Predictions of a model fitted to DFT for materials that may not exist (not first-principles results):

With ML-r2SCAN+rVV10, we obtain for BL CrSiTe₃ (remark: this method failed a lab check) a reversible work of separation per unit interface area of 0.274 J m-2.
Calculations on a (0 1 0) slab of AgYSe₂ (P2₁2₁2₁, No. 19) (from the bulk band edges) with ML-r²SCAN yield a valence band maximum below the vacuum level of 5.94 eV.
With an ML model of a dielectric-dependent hybrid + spin-orbit coupling, we obtain for LaScO3/LaAl0.5In0.5O3 on GdScO3(001) (remark: this method failed a lab check) a conduction band offset of LaAl₀.₅In₀.₅O₃ with respect to LaScO₃ of 0.00 eV.
Calculations on a (1 1 0) slab of Pd₂Th (Fd3̄m, No. 227) with ML-r²SCAN yield an electron work function of 3.54 eV.
Calculations on the PbTiO₃/BaTiO₃ heterojunction (substrate: GdScO₃(001)) with an ML model of a dielectric-dependent hybrid + spin-orbit coupling (remark: this method failed a lab check) yield a valence band offset of PbTiO₃ with respect to BaTiO₃ of 0.87 eV.
Calculations on Cd₂SeTe(001) covered by ScRu with ML-r2SCAN with HSE06 band edges (remark: this method failed a lab check) yield an electron Schottky barrier of -0.16 eV.
Calculations on a neutral Te vacancy in Mn3Cr2Co3Te6Ir4Se12 (I4/m) (Te-rich) with ML-r2SCAN+rVV10 yield a formation enthalpy of 2.51 eV.
Calculations on Fm-3m PbSe(100) on R-3 ZnTiO3(0001) with ML-r2SCAN+rVV10 with HSE06 band edges yield a valence band offset of PbSe with respect to ZnTiO₃ of 2.73 eV.
Calculations on Ca₆Sb₃O₂ (I4/mmm, No. 139) with ML-r2SCAN+rVV10 yield a plasma energy ħω_p of 2.08 eV.
With ML-r2SCAN and r2SCAN+rVV10, we obtain for AgGaO2 (P3) a static relative permittivity of 10.3.
Calculations on SrAcAl3O7 (Cmm2) with ML-HSE yield an ε_inf of 2.95.
Calculations on TiN(001) on top of tetragonal zirconia-structured ZrO₂(101) with ML-r2SCAN+rVV10 with HSE06 band edges yield an electron Schottky barrier of 1.14 eV.